Estimates for ideal, clean interfaces

{"formula": "R-3 CaPdF6(01-12) on Pnma LaBO3(011)", "xc": "surrogate r²SCAN+rVV10", "work of separation (WoS) [J m-2]": 0.69}
{"formula": "tetragonal TaMoN (001) on orthorhombic BaCO₃ (001)", "xc": "surrogate r²SCAN+rVV10", "remark": "this method failed a lab check: work of separation", "work of separation (WoS) [J m-2]": 0.79}
{"formula": "hexagonal Ti (0001) on WC-type ZrTe (112̄0)", "xc": "surrogate r²SCAN+rVV10", "work of separation (WoS) [J m-2]": 2.78}
{"formula": "anti-ThCr2Si2-type Gd₂BiO₂ (101) on trigonal La₂O₃ (011̄1)", "xc": "surrogate r²SCAN+rVV10", "remark": "this method failed a lab check: work of separation", "work of separation (WoS) [J m-2]": 1.75}
{"formula": "CuPd (110) on top of ZrSiO₄ (101) (zircon type)", "xc": "surrogate r²SCAN+rVV10", "remark": "this method failed a lab check: a work of adhesion's change between two substrates", "interfacial cleavage energy [J m-2]": 1.3}
{"formula": "F-43m GaSb(110) on R-3c Cr2O3(0001)", "xc": "surrogate r²SCAN+rVV10", "work of separation (WoS) [J m-2]": 0.69}
{"formula": "fcc Ni (100) on hexagonal ScB₂ (112̄0)", "xc": "surrogate r²SCAN+rVV10", "work of separation (WoS) [J m-2]": 4.22}
{"formula": "cubic FeCo (110) on cubic InP (110)", "xc": "surrogate r²SCAN+rVV10", "remark": "this method failed a lab check: work of separation", "work of separation (WoS) [J m-2]": 2.6}
{"formula": "cubic Ir (110) on half-Heusler HoNiSb (110)", "xc": "surrogate r²SCAN+rVV10", "remark": "this method failed a lab check: work of separation", "work of separation (WoS) [J m-2]": 3.69}
{"formula": "Fm-3m LuS(100) on I4/mmm Ba2HfS4(001)", "xc": "surrogate r²SCAN+rVV10", "remark": "this method failed a lab check: work of separation", "work of separation (WoS) [J m-2]": 0.81}
{"formula": "fcc Cu (100) on CsCl-type NdZn (111)", "xc": "surrogate r²SCAN+rVV10", "work of separation (WoS) [J m-2]": 2.68}
{"formula": "R-3m Bi4Se3(0001) on P6/mmm ZrB2(0001)", "xc": "surrogate r²SCAN+rVV10", "work of separation (WoS) [J m-2]": 3.11}
{"formula": "fcc Rh (110) on hexagonal Y₅Ge₃ (101̄0)", "xc": "surrogate r²SCAN+rVV10", "work of separation (WoS) [J m-2]": 4.5}
{"formula": "R-3m KHoS2(0001) on P-3m1 MgI2(0001)", "xc": "surrogate r²SCAN+rVV10", "work of separation (WoS) [J m-2]": 0.17}
{"formula": "Fm-3m NdS(100) on P6222 NbSi2(0001)", "xc": "surrogate r²SCAN+rVV10", "work of separation (WoS) [J m-2]": 1.87}
{"formula": "P4/mbm V3B2(100) on P-4m2 InGaAs2(100) [zincblende (110)]", "xc": "surrogate r²SCAN+rVV10", "remark": "this method failed a lab check: work of separation", "work of separation (WoS) [J m-2]": 3.03}